Estimates, from a fitted model

For each compound: ML-estimated band gap [eV]; ML-estimated formation enthalpy [eV/atom]; ML-estimated modulus of elasticity [GPa]; ML-estimated static dielectric constant; ML-estimated melting point [K]
Rb₀.₇Cs₀.₃ScSe₂O₆ is 5.04 -2.0 51 9.0 1170
Na2Ce2SiGeP2O12 is 3.60 -3.0 130 10.0 1561
CTe₁.₉₆Se₀.₀₄ is 1.49 0.78 13 7.9 499
PO₂ is 6.58 -2.2 44 5.7 613
La₅Cu₅.₈₂₃₆Mg₀.₅₀₆₄S₇O₄ is 2.56 -2.0 110 19.3 1616
CsSm₉Cd₄Se₁₈ is 1.90 -1.7 53 14.1 1603
Bi₆Ca₄Se₁₃ is 0.57 -0.9 58 72 1259
Pb₀.₉₅Sr₀.₀₅S is 0.56 -0.58 73 215 1347
Ba4Al3Si2P3S20 is 3.63 -1.3 48 9.2 1241
In1.56Ga0.44Se3 is 1.98 -0.69 43 11.7 1150
RbNdS₁.₉Se₀.₁ is 3.46 -2.1 63 11.1 1764
BiTlAs₂Se₆ is 0.97 -0.23 34 47.9 775
La₂Ce₀.₄₃Zr₁.₅₇O₇ is 3.89 -3.8 200 26.6 2380
MnCs₄P₂S₈ is 3.00 -1.2 21 7.4 998
In₃ZnNa₂Se₈ [Pmna] is 2.10 -0.78 32 10.2 960
Cu2NiSnS4 is 1.22 -0.45 72 13.1 1038
Na₀.₁₅K₀.₈₅InTe₂O₆ is 4.03 -1.5 58 12.1 1141
Tl₀.₆₄Na₀.₃₆TmTe₂ is 1.21 -1.2 49 19.4 1453
AgGe₂Br₉ is 2.87 -0.66 15 5.7 392
GaAl2.76In0.24P4 is 2.42 -0.67 120 10.2 1849
Li1.9H0.1O [Fm-3m] is 6.99 -2.0 140 8.1 1474
GeHgBr is 1.63 -0.43 30 14.1 620
K₃Bi₀.₉₇Sb₀.₀₃ is 0.43 -0.46 16 10.9 1020
Hf₀.₈Ti₀.₂O₂ [P4₂/mnm] is 3.81 -3.7 270 33.4 2406